ML estimates for materials that may not exist (not first-principles results).

With ML-r2SCAN+rVV10, we obtain for SbF5 (space group Pnma, no. 62) a hole effective mass mh* of 16.3 m_0.
Calculations on ScMg4Zr2 (space group P6_3/mmc, no. 194) with ML-r2SCAN, from the Fermi surface yield a mean plasma frequency of 2.80 eV.
Calculations on the PdBi2/AlN (0001) metal-semiconductor junction with ML-r2SCAN with HSE06 band edges (remark: this method failed a lab check) yield an electron Schottky barrier of 2.36 eV.
With ML-r2SCAN with HSE06 band edges, we obtain for TaRu on InAlAs2(110) (remark: this method failed a lab check) an electron Schottky barrier of 0.48 eV.
With ML-DFT (r2SCAN), we obtain for the a-Al2O3–HfW interface, with 4.5 O/nm² at the interface (remark: a learned potential made the glass) a work of separation with slabs frozen at the interface geometry of 3.00 J/m2.
Calculations on amorphous As57Si13Se30 with ML-r2SCAN+D3 (remark: a learned potential made the glass) yield a predicted bandgap without tail states of 1.57 eV.
With ML-DFT (r2SCAN), we obtain for SrCaBr2F2 (space group P4/nmm, no. 129) a hole effective mass mh* of 2.14 m_0.
With ML-r2SCAN+rVV10, we obtain for HfS2 monolayer contacted by RhTe2 an unrelaxed interfacial cleavage energy of 0.26 J/m2.
With ML-r2SCAN+rVV10 with HSE06 band edges, we obtain for rhombohedral AlF3 (0001)/monoclinic YTaO4 (001) a barrier height for holes going from AlF3 to YTaO4 of -3.17 eV.
With ML-r2SCAN+rVV10 with HSE06 band edges, we obtain for the Pb (111)/zircon-type YVO4 (100) interface an electron Schottky barrier of 0.26 eV.
With an ML model of a dielectric-dependent hybrid with spin–orbit coupling, we obtain for the PbHf0.75Ge0.25O3/K0.5Na0.5NbO3 heterojunction, strained to La0.5Bi0.5ScO3 (001) (remark: this method failed a lab check) a barrier height for holes going from PbHf0.75Ge0.25O3 to K0.5Na0.5NbO3 of 0.59 eV.
With ML-HSE06 with spin–orbit coupling, we obtain for the Cd0.1875Mg0.8125S/In0.1875Al0.3125Ga0.5Sb heterojunction, strained to InAs (001) (remark: this method failed a lab check) a barrier height for electrons going from Cd0.1875Mg0.8125S to In0.1875Al0.3125Ga0.5Sb of 0.21 eV.
With ML-DFT (r2SCAN), we obtain for non-crystalline Fe49Sc14P37 (at.%) (remark: a learned potential made the glass) a density (d) of 5.54 g/cm^3.
With ML-HSE06 with spin–orbit coupling, we obtain for the In0.125Al0.5625Ga0.3125N/GaN heterojunction, strained to In0.375Ga0.625N (0001) (remark: this method failed a lab check) a barrier height for electrons going from In0.125Al0.5625Ga0.3125N to GaN of -0.32 eV.
Calculations on RbTb2CuO4 (space group R3c, no. 161) (at T = 300 K) with ML-DFT (r2SCAN) yield a monoisotopic lattice thermal conductivity of 5.7 W m-1 K-1.
With ML-r2SCAN+rVV10 with HSE06 band edges, we obtain for P on S's site in Hf2TiS6 (space group C2/m) (in the growth that favours it most) (remark: further charges may be stable) a defect formation energy at mid-gap of 1.53 eV.
With ML-hybrid DFT (HSE06), we obtain for Sr2GdRuO6(10-1) surface (space group C2/m, no. 12) (from the bulk band edges) an ionization potential (IP) of 6.18 eV.
Calculations on C8H10FN3O5 (space group P21) with ML-r2SCAN+rVV10 yield an electron band mass of 9.9 m_0.
Calculations on hexagonal BN (0001) contacted by hexagonal Cd (0001) with ML-r2SCAN+rVV10 with HSE06 band edges (remark: this method failed a lab check) yield an electron Schottky barrier of 2.37 eV.
With ML-r2SCAN+rVV10, we obtain for a stack of two CsHg5F11 monolayers (remark: this method failed a lab check) a work of separation of 0.478 J/m2.
With ML-DFT (r2SCAN), we obtain for Hf4Cr4C7 (space group I4/mmm, no. 139) a bulk modulus of 227 GPa.
Calculations on TiSi2 (001) [Fddd]/P-AuBr (001), coincidence cell 2 with ML-r2SCAN+rVV10 (remark: this method failed a lab check) yield a work of separation of 0.58 J/m2.
Calculations on Sn4Se3Te (space group Pm, no. 6) with ML-r2SCAN+rVV10 yield an electron band mass of 0.259 m_0.
Calculations on Tm6YS8 (space group Fm-3m, no. 225) with ML-DFT (r2SCAN) (remark: 4f levels left out) yield a predicted VBM–CBM gap of 0.00 eV.
With ML-r2SCAN+rVV10, we obtain for Cs2AgYCl6 (space group R3, no. 146) a hole effective mass mh* of 3.19 m_0.
Calculations on Ca3P2S8 (space group P-3m1) with ML-r2SCAN+rVV10 yield a hole effective mass mh* of 0.92 m_0.
Calculations on Ti3VH3N(102) surface (space group Pmmm, no. 47) with ML-DFT (r2SCAN) yield an electron work function of 3.79 eV.
Calculations on TmCu2Si2 (space group I4/mmm) with ML-DFT (r2SCAN) yield a plasma energy of 4.96 eV.
Calculations on ZnRhO3 (space group C2/m, no. 12) with ML-DFT (r2SCAN) yield a rigidity modulus of 48.6 GPa.
Calculations on amorphous Cu72Zr17Co8Si3 with ML-DFT (r2SCAN) (remark: a learned potential made the glass; the modulus is about 15% above a fully relaxed glass's) yield a Young modulus of 98 GPa.
Calculations on Si21Sb21Te58 glass (at.%) with ML-r2SCAN with HSE06's shift (remark: a learned potential made the glass; this method failed a lab check) yield a predicted optical band gap (Tauc) of 0.98 eV.
Calculations on cubic Gd2O3 (110) contacted by fcc Ac (100) with ML-r2SCAN+rVV10 with HSE06 band edges (remark: this method failed a lab check; 4f levels left out) yield an electron Schottky barrier of 0.84 eV.